Estimated by a model fitted to DFT

[ML-estimated HSE] monoclinic HfO2, Zr incorporated on the Hf sublattice paired with Ag incorporated on the Hf sublattice (remark: shallow levels aren't counted): (-2/-3) level relative to the valence band maximum = 2.02 eV